In place of calculations or measurements, all entries below give a machine-learned model's estimate of what the named method would yield. Some random noise has been added.

Q: What is the ML-predicted DFT-HSE06 complex binding energy (energy cost of separating the pair) for neutral pair from neutral constituents for the Sb-Te pair (Sb_Ga–Te_N) in GaN? A: -0.1 eV.
The association energy (energy released on pairing, with all species neutral) for the first-neighbour pair formed by an extra carbon atom on the monolayer and an added fluorine atom on top of the layer in ML MoS2, according to ML-predicted DFT-HSE06, is 1.1 eV.
Using ML-predicted DFT-HSE06, we find that the pairing energy for neutral pair from neutral constituents (energy released on pairing) for a pair made of S substituting for N and Ag at an interstitial site in AlN is about 0.9 eV.
Based on ML-predicted DFT-HSE06, the binding energy (positive if they attract) (between neutral defects) for Cl on O's site next to interstitial Nb in rutile GeO2 (P42/mnm) is estimated at about -0.7 eV.
In this work, the pairing energy for neutral pair from neutral constituents (isolated defects minus complex) for the Ag(C)-Li(C) complex in C (No. 227) at the ML-predicted DFT-HSE06 level is about 7.4 eV.
The ML-predicted DFT-HSE06 functional places the pair binding energy for neutral defects (positive = bound) for a Mn interstitial next to a B interstitial in 4H-SiC at about 1.8 eV.
The ML-predicted DFT-HSE06 prediction for the binding energy (positive if they attract) (between neutral defects) of the Cu-Fe pair (Cu_Mo–Fe_i) in 2H-molybdenum disulfide is about 2.7 eV.
Q: What is the ML-predicted DFT-HSE06 pairing energy (isolated defects minus complex) for neutral pair from neutral constituents for gallium-site niobium neighboring a tantalum interstitial (Nb_{Ga}–Taᵢ) in CuAu-I ordered In₀.₅Ga₀.₅As (P-4m2, no. 115, ordered arrangement of the alloy atoms)? A: 1.3 eV.
For the binding energy of the complex (> 0 is attractive) for neutral defects of a defect pair of a N-on-O substitution and an interstitial Mn atom in rutile titanium dioxide, ML-predicted DFT-HSE06 yields 2.8 eV.
For Si incorporated on the O sublattice paired with Ni in an interstitial position in A-La$_{2}$O$_{3}$, we find the ML-predicted DFT-HSE06 E$_{bind}$ for neutral pair from neutral constituents (positive means attraction) to be about 3.6 eV.
